Values estimated by a neural network (not simulated directly).

calcium holmium nickel arsenide (CaHoNi$_2$As$_2$) (P6$_3$/mmc, No. 194); ML-r²SCAN; smallest principal value of unscreened ħω_p 1.38 eV
calcium magnesium platinum arsenide (Ca$_2$MgPt$_4$As$_3$) (P-4m2, No. 115); ML-r²SCAN; smallest principal value of unscreened ħω_p 3.81 eV
NiIrTe3 (Cmc21); ML-r²SCAN; smallest principal value of unscreened ħω_p 2.31 eV
ErFeP$_4$Rh$_6$ (I4mm, No. 107); ML-r²SCAN; smallest principal value of unscreened ħω_p 1.70 eV
SrIrGa (C2/m); ML-r²SCAN; smallest principal value of unscreened ħω_p 2.08 eV
Ba$_2$Pt$_6$SiSb (R-3m, No. 166); ML-r²SCAN; smallest principal value of unscreened ħω_p 2.10 eV
intermetallic TmHfPd (I4/mmm, No. 139); ML-r²SCAN; smallest principal value of unscreened ħω_p 2.86 eV
strontium iron silicide (Sr$_4$Fe$_2$Si$_3$) (C2/m, No. 12); ML-r²SCAN; smallest principal value of unscreened ħω_p 1.04 eV
intermetallic RhAg$_8$ (I4/mmm, No. 139); ML-r²SCAN; smallest principal value of unscreened ħω_p 5.42 eV
Cu15Ir4Sn (P4/mmm); ML-r²SCAN; smallest principal value of unscreened ħω_p 4.07 eV
intermetallic Ba$_2$RuIr$_3$Ga$_4$ (P-4m2, No. 115); ML-r²SCAN; smallest principal value of unscreened ħω_p 1.94 eV
gold platinum antimonide (AuPt$_2$Sb$_2$) (P2$_1$/m, No. 11); ML-r2SCAN+rVV10; smallest principal value of unscreened ħω_p 3.44 eV